Surrogate-model predictions

At the ML-estimated HSE06 hybrid DFT level, Ag at the Hf position adjacent to Li at the Hf position in monoclinic hafnium(IV) oxide [No. 14] (remark: shallow levels aren't counted) shows a (3−/4−) level relative to the valence band maximum of 2.25 eV.
According to ML-HSE06 hybrid DFT, W migration by the interstitial mechanism in Al2O3 [C2/m] (θ-phase, charge +1) has a migration barrier of 1.08 eV.
According to ML-estimated r2SCAN meta-GGA, S_i migration in bulk 2H-tungsten(IV) selenide [No. 194] (neutral) has a migration barrier of 0.98 eV.
According to surrogate HSE06 hybrid DFT, Mg at the Zr position adjacent to the Cu interstitial in hafnium zirconate (HfZrO4) [No. 7] (ordered mixed crystal) has a pairing energy (positive means attraction) for Mg_Zr^2- + Cu_i^- ⇌ (Mg_Zr-Cu_i)^3- of 0.17 eV.
According to ML-HSE06 hybrid DFT, Al at the Zn position adjacent to As at the Zn position in indium gallium zinc oxide (InGaZnO4) [No. 10] (ordered mixed crystal) has a pairing energy (positive means attraction) for Al_Zn^+ + As_Zn^+ ⇌ (Al_Zn-As_Zn)^2+ of -0.27 eV.
According to surrogate HSE06 hybrid DFT, Ga at the Si position adjacent to Ge at the Si position in beta-trisilicon tetranitride [No. 176] has a pairing energy (positive means attraction) for Ga_Si^0 + Ge_Si^0 ⇌ (Ga_Si-Ge_Si)^0 of -0.02 eV.
According to ML-predicted HSE06 hybrid DFT, Cu at the Ga position adjacent to the F interstitial in wurtzite gallium mononitride has a pairing energy (positive means attraction) for Cu_Ga^0 + F_i^- ⇌ (Cu_Ga-F_i)^- of 0.97 eV.
According to ML-predicted HSE06 hybrid DFT, Cd at the Al position adjacent to Sr at the La position in rhombohedral lanthanum aluminium oxide has a pairing energy (positive means attraction) for Cd_Al^+ + Sr_La^0 ⇌ (Cd_Al-Sr_La)^+ of 0.39 eV.
At the estimated HSE06 hybrid DFT level, S on C's site next to interstitial Na in C [Fd-3m] shows a pairing energy (positive means attraction) for S_C^- + Na_i^+ + e⁻ ⇌ (S_C-Na_i)^- of 3.01 eV.
At the ML-predicted HSE06 hybrid DFT level, W on Zr's site next to interstitial C in monoclinic ZrO2 [P21/c] (remark: shallow levels aren't counted) shows a (−/2−) level's depth below the conduction band minimum of 0.92 eV.
According to ML-estimated r2SCAN meta-GGA, Ru_i migration in orthorhombic disilicon dinitride oxide [No. 36] (+2 charge state) has a migration barrier of 0.92 eV.
At the estimated HSE06 hybrid DFT level, the F interstitial adjacent to the Na interstitial in diamond cubic elemental silicon (remark: shallow levels aren't counted) shows a (2+/0) level relative to the valence band maximum of 0.32 eV.
According to ML-predicted HSE06 hybrid DFT, Hf on In's site next to S on P's site in zinc-blende InP [F-43m] has a pairing energy (positive means attraction) for Hf_In^+ + S_P^+ ⇌ (Hf_In-S_P)^2+ of -0.46 eV.
According to ML-estimated HSE06 hybrid DFT, Ge at the Mo position adjacent to N at the S position in molybdenite (moly disulfide) [No. 194] (remark: shallow levels aren't counted) has a (2−/3−) level relative to the valence band maximum of 1.28 eV.
According to ML-predicted HSE06 hybrid DFT, Sr at the Ti position adjacent to Zn at the Ti position in anatase titanium(IV) oxide [No. 141] (remark: shallow levels aren't counted) has a (2−/4−) level relative to the valence band maximum of 1.85 eV.
At the estimated HSE06 hybrid DFT level, Ti at the Al position adjacent to the Li interstitial in wurtzite aluminium nitride (remark: shallow levels aren't counted) shows a (0/−) level relative to the valence band maximum of 5.52 eV.
According to ML-predicted HSE06 hybrid DFT, Ga on a lattice site adjacent to Sb on a lattice site in diamond-cubic germanium has a pairing energy (positive means attraction) for n-type limit, EF = Ec of 0.44 eV.
At the estimated HSE06 hybrid DFT level, Ag at the Cd position adjacent to Br at the Te position in zinc-blende cadmium(II) telluride [No. 216] shows a pairing energy (positive means attraction) for neutral defects of 1.9 eV.
At the ML-HSE06 hybrid DFT level, O at the Ge position adjacent to the F interstitial in zinc-blende SiGe [No. 216] (ordered mixed crystal) (remark: shallow levels aren't counted) shows a (+/0) level relative to the valence band maximum of 0.85 eV.
According to surrogate HSE06 hybrid DFT, Mn at the Ga position adjacent to Ti at the Ga position in monoclinic gallium sesquioxide (remark: shallow levels aren't counted) has a (2+/+) level's depth below the conduction band minimum of 2.9 eV.
According to ML-HSE06 hybrid DFT, Be on Si's site next to Sn on Si's site in α-quartz SiO2 [P3221] (remark: shallow levels aren't counted) has a (−/2−) level relative to the valence band maximum of 3.13 eV.
According to ML-estimated HSE06 hybrid DFT, Pd_i migration in zircon-type ZrSiO4 [No. 141] (+2 charge state) has a migration barrier of 0.86 eV.
At the surrogate HSE06 hybrid DFT level, B at the C position adjacent to the Li interstitial in 4H-carborundum (remark: shallow levels aren't counted) shows a (+/0) level relative to the valence band maximum of 0.2 eV.
According to ML-HSE06 hybrid DFT, Ge at the W position adjacent to P at the S position in 2H-tungsten(IV) sulfide [No. 194] (remark: shallow levels aren't counted) has a (2−/3−) level relative to the valence band maximum of 1.41 eV.